strontium indium phosphide SrInP (space group Aea2, #41) by ML-r²SCAN => electrical resistivity at 300 K 69 uOhm cm
LaNi2Cu2 (space group C2/m) by ML-r²SCAN => electrical resistivity at 300 K 23 uOhm cm
PrCo2O2 (space group P4/mbm) by ML-r²SCAN => electrical resistivity at 300 K 54 uOhm cm
intermetallic CaY$_{5}$Mg$_{6}$ (space group Immm, #71) by ML-GGA-PBEsol => electrical resistivity at 300 K 38 uOhm cm